crystal, symmetry, system, theory, unrelaxed formation energy [eV]
gadolinium cuprate, I4/mmm, "neutral V_Gd center, μ_Gd at the Gd-rich limit", ML-r2SCAN, 14.2
Cu2MgSiSe4, I-42m, "neutral V_Cu center, μ_Cu at the Cu-rich limit", ML-r2SCAN, 0.57
MgCoIn4, Pmma, "neutral V_Mg center, μ_Mg at the Mg-rich limit", ML-r2SCAN, 1.09
Co2TiNi, Fm-3m, "neutral Ti vacancy, Ti-rich", ML-r2SCAN, 3.47
gallium(III) selenide, C2/m, "neutral V_Se center, μ_Se at the Se-rich limit", ML-r2SCAN, 2.87
Y4MgIr, F-43m, "neutral V_Ir center, μ_Ir at the Ir-rich limit", ML-r2SCAN, 3.08
Hf5CuSn3, P6_3/mcm, "neutral V_Hf center, μ_Hf at the Hf-rich limit", ML-r2SCAN, 1.92
ordered Si1.25Sn0.75S3, P-62m, "neutral V_S center, μ_S at the S-rich limit", ML-r2SCAN, 2.97
Mg3Te2O9, P-1, "neutral V_Te center, μ_Te at the Te-rich limit", ML-r2SCAN, 13.9
Sr2Ge3Si, Fmmm, "neutral Si vacancy, Si-rich", ML-r2SCAN, 0.66
chalcopyrite-ordered In0.5Ga0.5As, -, "neutral V_As center, μ_As at the As-rich limit", ML-r2SCAN, 3.34
NbMoPt6, Pmm2, "neutral V_Pt center, μ_Pt at the Pt-rich limit", ML-r2SCAN, 1.89